Zn49Mn6MgLa3Ca6 (R-3m) by ML-DFT-PBEsol => shear modulus 45 GPa
amorphous Sn66Si18Nb11Al5 oxide by ML-r2SCAN+rVV10 (remark: a learned potential made the glass) => formation energy -2.1 eV/atom
RuTe8 (Fmmm), (012) surface plane by ML-r2SCAN+rVV10 => work function 4.7 eV
ordered Hg0.4Zn0.6Te (Fd-3m), Te-on-Zn antisite by ML-r2SCAN+rVV10 with HSE06 band edges (remark: further charges may be stable) => transition level above valence band (+1/0) 0.3 eV
InPdNiSc (F-43m) by ML-DFT-r2SCAN => estimated band gap 0.0 eV
Rh(001) bonded to BaWO4(101) (scheelite structure) by ML-r2SCAN+rVV10 (remark: this method failed a lab check) => work of separation 0.8 J/m²
BaCaHf2Cr4O12 (P-1) by ML-DFT-r2SCAN => mean lattice thermal conductivity with one isotope of each element at 300 K by the Boltzmann equation in r2SCAN 6 W/(m K)
CoFeAs2 (Cm) by ML-DFT-r2SCAN => shear modulus 66 GPa
interface of SiGe (Ge fraction 0.125) with SiGe (Ge fraction 0.3125) on a (001) Ge substrate by ML-HSE06+SOC (remark: this method failed a lab check) => hole barrier from the first layer into the second -0.1 eV
Y4Th9Al6Si16 (Immm) by ML-DFT-r2SCAN => phonon-limited resistivity at 300 K 54 μΩ cm
Ru(0001)–ML GaS interface by ML-r2SCAN+rVV10 => unrelaxed work of separation 1.2 J/m²
SiO2-Y2O3 glass (27.4 mol% Y2O3, balance SiO2) by ML-DFT-HSE06 (remark: a learned potential made the glass) => estimated gap with tail states 5.8 eV